Estimated by a model fitted to DFT

When a K–W defect pair (K_Hf–W_Hf) in monoclinic hafnium oxide (P2₁/c, monoclinic) is calculated with estimated HSE06 (remark: shallow levels aren't counted), the transition level above valence band (0/-1) is 1.32 eV.
We ran ML-estimated HSE06 on C on In's site next to a vacancy of In in bixbyite In2O3 (Ia-3) (remark: shallow levels aren't counted) and found that its transition level above valence band (+2/+1) is 0.75 eV.
We ran ML-predicted HSE06 on an Ag substitutional next to a vanadium substitutional in diamond cubic silicon (Fd3̄m, cubic) (remark: shallow levels aren't counted) and found that its transition level above valence band (0/-1) is 0.71 eV.
When an I–Mg defect pair (I_O–Mg_Al) in sapphire (alumina) is calculated with ML-predicted HSE06 (remark: shallow levels aren't counted), the transition level above valence band (+4/+2) is 0.39 eV.
We ran estimated HSE06 on a vacancy–O defect pair (V_S–Oᵢ) in zinc blende ZnS (F4̄3m, cubic) (remark: shallow levels aren't counted) and found that its transition level above valence band (0/-2) is 2.57 eV.
When a Nb–Sn defect pair (Nb_Si–Sn_Si) in beta-silicon nitride is calculated with estimated HSE06 (remark: shallow levels aren't counted), the transition level above valence band (+1/0) is 3.12 eV.
When a Mg–S defect pair (Mg_In–S_O) in IGZO (P2/m, monoclinic) (ordered alloy) is calculated with ML-HSE06 (remark: shallow levels aren't counted), the transition level above valence band (+1/-1) is 1.6 eV.
When interstitial Co next to interstitial H in h-BN (P63/mmc) is calculated with ML-estimated HSE06 (remark: shallow levels aren't counted), the transition level above valence band (+2/+1) is 0.63 eV.
When an As–Ba defect pair (As_N–Ba_Al) in 2H-aluminum nitride is calculated with ML-predicted HSE06 (remark: shallow levels aren't counted), the transition level above valence band (+2/+1) is 1.32 eV.
We ran ML-estimated HSE06 on a Be–vacancy defect pair (Be_Mg–V_O) in periclase (magnesium oxide) (remark: shallow levels aren't counted) and found that its transition level above valence band (+1/0) is 4.09 eV.
When a Cu–Ge defect pair (Cu_Si–Ge_Si) in alpha-quartz silica (P3₂21, trigonal) is calculated with ML-HSE06 (remark: shallow levels aren't counted), the transition level above valence band (0/-1) is 1.7 eV.
When Cl on C's site next to Cl on Si's site in 4H-SiC (P63mc) is calculated with ML-estimated HSE06 (remark: shallow levels aren't counted), the transition level above valence band (+1/0) is 2.24 eV.